Estimates for ideal, clean interfaces

At the estimated r2SCAN+rVV10 level, F-43m ZnS(111)B on Fm-3m Ar(111) shows a work per unit area to separate the interface into two free surfaces of 0.13 J/m².
At the estimated r2SCAN+rVV10 level, fcc Rh (100) grown on cubic LaN (100) (remark: this method failed a lab check: work of separation) shows a work per unit area to separate the interface into two free surfaces of 2.79 J/m².